- amorphous (TeO₂)₀.₆₄₈(Nb₂O₅)₀.₁₁₇(HfO₂)₀.₂₃₅: ML-r²SCAN+rVV10 (remark: a learned potential made the glass) energy of formation -2.04 eV/atom
- amorphous W₇₃B₁₇P₁₀ (at.%): ML-DFT-r2SCAN (remark: a learned potential made the glass) energy of formation 0.15 eV/atom